ordered CuBTe0.5S1.5 (P1) by ML-HSE06 hybrid DFT -> estimated VBM–CBM gap 2.25 eV
Na3B4O6N (Cc) by ML-HSE06 hybrid DFT -> estimated VBM–CBM gap 6.33 eV
Cs3Cu3WSe2S6 (P-4) by ML-HSE06+D3 -> estimated VBM–CBM gap 1.54 eV
TiNiAs2 (P4/nmm) by ML-HSE06 hybrid DFT -> estimated VBM–CBM gap 0.00 eV
Ba6Sc3FeCu2As3O9 (P4/nmm) by ML-HSE06 hybrid DFT -> estimated VBM–CBM gap 0.00 eV
TaPdPt2F10 (Cm) by ML-HSE06 hybrid DFT -> estimated VBM–CBM gap 1.21 eV
Mg3BeSe4 (Pmn2_1) by ML-HSE06 hybrid DFT -> estimated VBM–CBM gap 3.96 eV
Ge3W2O12 (P21/c) by ML-HSE06 hybrid DFT -> estimated VBM–CBM gap 3.64 eV
C4H14Ag2O9Mo4 (Pc) by ML-HSE06 hybrid DFT -> estimated VBM–CBM gap 2.87 eV
KAgGdScS4 (P2_1/m) by ML-HSE06 hybrid DFT -> estimated VBM–CBM gap 2.23 eV
YZr4V2InO16 (I-4) by ML-DD-r²SCANH with spin-orbit coupling -> estimated VBM–CBM gap 4.54 eV
Zn3(PO4)2 (R3) by ML-HSE06 hybrid DFT -> estimated VBM–CBM gap 5.51 eV
Ca16MnSn15O48 (P-1) by ML-HSE06 hybrid DFT -> estimated VBM–CBM gap 3.72 eV
Cs4HgSb2 (R-3m) by ML-HSE06 hybrid DFT -> estimated VBM–CBM gap 1.37 eV
Be2FeC3O5N3 (R3) by ML-HSE06 hybrid DFT -> estimated VBM–CBM gap 3.17 eV
RaPb4Se5 (Immm) by ML-HSE06 with spin-orbit coupling -> estimated VBM–CBM gap 0.96 eV
TiNb10Cu5Si9Au8 (R-3) by ML-HSE06 hybrid DFT -> estimated VBM–CBM gap 0.00 eV
NaCaYMoO6 (Pc) by ML-HSE06 hybrid DFT -> estimated VBM–CBM gap 3.86 eV
Ga4GeS4 (Pa-3) by ML-G0W0 with spin-orbit coupling -> estimated VBM–CBM gap 3.13 eV
FrSbO2 (Pbcm) by ML-HSE06 hybrid DFT -> estimated VBM–CBM gap 4.03 eV
CrMo2S4 (C2/c) by ML-HSE06+D3 -> estimated VBM–CBM gap 0.71 eV
Rb4BaI6 (R-3c) by ML-HSE06 hybrid DFT -> estimated VBM–CBM gap 4.82 eV
K18Ca2MgCl24 (Cmce) by ML-HSE06 hybrid DFT -> estimated VBM–CBM gap 6.35 eV
Ca9Sn3N2 (P-3m1) by ML-HSE06 hybrid DFT -> estimated VBM–CBM gap 0.00 eV